ML estimates for known or invented materials

formula  space group  case  method  remark  result
rhombohedral KTlO<sub>2</sub>  R-3m  substitutional vanadium impurity at the Tl site  ML-r2SCAN with HSE06 band edges  further charges may be stable  transition level below conduction band (+1/0) 0.23 eV
orthorhombic MgTe<sub>2</sub>O<sub>5</sub>  Pbcn  absolute temperature 300 K  ML-r2SCAN meta-GGA  -  frequency below which heat is carried (50%) 44.7 cm-1
trigonal Zr<sub>8</sub>Ge<sub>2</sub>C<sub>3</sub>N<sub>3</sub>  P-3m1  -  ML-r2SCAN meta-GGA  -  states at Fermi level 0.268 per eV per atom
LiB3N  P21/c  neutral N vacancy, N-rich  ML-r2SCAN meta-GGA  -  unrelaxed formation energy 5.9 eV
monoclinic LiCo<sub>2</sub>Ni<sub>8</sub>  C2/m  -  ML-r2SCAN meta-GGA  -  interband ε2 (1.5 eV) 30.4
Cd2Ti3O8  P63mc  -  ML-r2SCAN meta-GGA  -  r2SCAN gap without the coupling 2.87 eV
AgBiZrSe4  Imma  at 300 K  ML-r2SCAN meta-GGA  -  isochoric heat capacity 1.47 MJ/(m³ K)
tetragonal HfSc<sub>2</sub>Ge<sub>2</sub>WN<sub>8</sub>  I-42d  -  ML-HSE06 hybrid DFT  -  predicted least direct gap 2.82 eV
monoclinic Ba<sub>2</sub>Sr<sub>3</sub>Al<sub>4</sub>  P2<sub>1</sub>/c  -  ML-r2SCAN meta-GGA  -  states at Fermi level 0.75 per eV per atom
K2CaMgBr6  R-3  -  ML-r2SCAN+rVV10  -  distance to the next valence band 0.003 eV
monoclinic ScZr<sub>4</sub>N  C2/c  -  ML-r2SCAN meta-GGA  -  mean interband ε2 from 800 to 2500 nm 38.4
P6322 CaTa4O11(11-20) on Fm-3m HfO2(111)  -  -  ML-r2SCAN+rVV10 with HSE06 band edges  -  conduction offset (film less substrate) -0.78 eV
tetragonal Ti<sub>14</sub>Os<sub>5</sub>O<sub>4</sub>N<sub>17</sub>  P4/mmm  -  ML-r2SCAN meta-GGA  -  largest atomic moment 0.224 μB
cubic CaFeP<sub>5</sub>S<sub>16</sub>  F-43m  -  ML-r2SCAN meta-GGA  -  volume 25.7 Å³/atom
rhombohedral Ca<sub>8</sub>Ni<sub>21</sub>Hg<sub>3</sub>N<sub>16</sub>  R-3m  -  ML-r2SCAN meta-GGA  -  mean interband ε2 from 800 to 2500 nm 21.5
monoclinic Sc<sub>2</sub>Se<sub>5</sub>  C2/m  -  ML-r2SCAN+rVV10 shifted to the HSE06 gap  -  onset of direct absorption at 10 per μm 2.03 eV
rhombohedral AgBiS<sub>2</sub>  R-3  -  ML-r2SCAN meta-GGA  -  hole mass (along c) 1.22 m_e
monoclinic KHg<sub>2</sub>Br<sub>5</sub>  P2<sub>1</sub>/m  -  ML-r2SCAN+rVV10  -  mean phonon frequency 86 cm-1
Hg6ZnAlGeTe7  Pma2  -  ML-r2SCAN+rVV10  -  net moment 0.000 μB/atom
trigonal Li<sub>2</sub>CrO<sub>2</sub>F  P-3m1  -  ML-r2SCAN+U  -  predicted gap slope with log volume -1.49 eV
monoclinic Ba<sub>2</sub>CaIn<sub>2</sub>As<sub>4</sub>  C2/m  absolute temperature 300 K  ML-r2SCAN+rVV10  -  lattice thermal diffusivity 1.16 mm²/s
rhombohedral Nd<sub>2</sub>(SeO<sub>4</sub>)<sub>3</sub>  R-3  -  ML-r2SCAN meta-GGA  4f levels left out  predicted least direct gap slope with log volume -2.14 eV
Pnma dinickel silicide (100) on a Pnma molybdenum trioxide (100) substrate  -  -  ML-r2SCAN+rVV10  -  shortest distance across 1.75 Å
ZnIr14B  Amm2, no. 38  -  ML-r2SCAN meta-GGA  -  highest plasma frequency 5.19 eV